* monoclinic C4H8F4O2Te (C2/c): ML-r²SCAN+rVV10 electron effective mass 4.4 m_0
* hexagonal K2S (P63/mmc): ML-r²SCAN+rVV10 electron effective mass 0.35 m_0
* monoclinic Cs2SnTe2H2S3 (C2/m): ML-r²SCAN+rVV10 electron effective mass 0.46 m_0
* trigonal Cs4Rb3CdAs5Cl24 (P312): ML-r²SCAN+rVV10 electron effective mass 1.04 m_0
* triclinic Na4SeO5 (P-1): ML-r²SCAN, without spin-orbit coupling, over all directions electron effective mass 0.53 m_0
* monoclinic BiMoO4F (P21/c): ML-r²SCAN electron effective mass 2.15 m_0
* monoclinic ordered Rb1.5K0.5TlBr3 (C2/m): ML-r²SCAN+rVV10 electron effective mass 0.57 m_0
* rhombohedral FrYTe2 (R-3m): ML-r²SCAN+rVV10 electron effective mass 0.46 m_0
* triclinic C14H10N2NiTe4S4 (P-1): ML-r²SCAN+rVV10 electron effective mass 2.56 m_0
* monoclinic S17H20O2 (P21): ML-r²SCAN+rVV10 electron effective mass 6.2 m_0
* tetragonal CdGaAlSe4 (I-4): ML-r²SCAN+rVV10 electron effective mass 0.197 m_0
* orthorhombic Cs2LaInBi3O3F11 (Pmm2): ML-r²SCAN electron effective mass 0.66 m_0
* trigonal GdTaSeO6 (P-31c): ML-r²SCAN+U electron effective mass 1.23 m_0
* trigonal SnSeO (P3m1): ML-r²SCAN+rVV10 electron effective mass 0.29 m_0
* monoclinic Rb2SrCu2PdF10 (P21/c): ML-r²SCAN electron effective mass 8.0 m_0
* monoclinic C4H7Cl3O (P21/c): ML-r²SCAN+rVV10 electron effective mass 4.4 m_0
* orthorhombic ZnGa2SiO6 (Imma): ML-r²SCAN electron effective mass 0.34 m_0
* monoclinic BiCoTeS6 (P21/c): ML-r²SCAN+U electron effective mass 1.03 m_0
* hexagonal Al3BC3 (P63/mmc): ML-r²SCAN electron effective mass 0.50 m_0
* Sn5O(AsO4)6 (R-3): ML-r²SCAN electron effective mass 0.44 m_0
* cubic Fr2AgInBr6 (Fm-3m): ML-r²SCAN+rVV10 electron effective mass 0.194 m_0
* cubic Cs2LiTlI6 (Fm-3m): ML-r²SCAN+rVV10 electron effective mass 0.234 m_0
* orthorhombic LiAt·H2O (Pmma): ML-r²SCAN+rVV10 electron effective mass 0.29 m_0
* rhombohedral Mg3TaON3 (R3m): ML-r²SCAN electron effective mass 0.50 m_0